About these data: all values are estimated by a machine-learned model of the named method and are neither calculated nor measured. Some random noise has been added.

In this work, the dopant segregation energy for selenium on the Si sublattice where Os meets Si(111) (remark: an idealized interface) at the ML-r2SCAN level is -2.1 eV.
The pairing energy (positive = bound) for neutral pair from neutral constituents obtained with ML-HSE06 for O on As's site next to interstitial Ru in cubic BAs (F-43m) is 2.8 eV.
Going by ML-r2SCAN, the work of separation (relaxed, with the impurity staying on whichever surface gives the lower energy) for Mo(110)/TaN-terminated Ta2N(11-21) with nitrogen at 1/3 monolayer coverage between film and substrate (remark: not checked against measurements) should be 4.1 J m⁻².
As for a vacancy on the Mo sublattice paired with the P_Te substitutional defect at nearest-neighbour distance in MoTe2 monolayer, the neutral-state binding energy with ML-HSE06 comes out at 0.4 eV.
Question: For Ag(001) bonded to Al-terminated Ti2AlC(0001) with 10.3 atoms of zirconium per square nanometre in between (remark: this method has passed no lab check, and failed one on pairs that react), what is the relaxed work of separation in ML-r2SCAN+rVV10? Answer: 3.1 J m⁻².
Applied to an interface between Ta and Ge(110) containing an interstitial tantalum atom (remark: an idealized interface), ML-r2SCAN gives the segregation energy as -5.1 eV.
Q: What is the ML-HSE06 association energy (positive if bound) for neutral pair from neutral constituents for the sulfur-hafnium pair (S_{O}–Hf_{Sn}) in α-SnO (No. 129)? A: 0.41 eV.
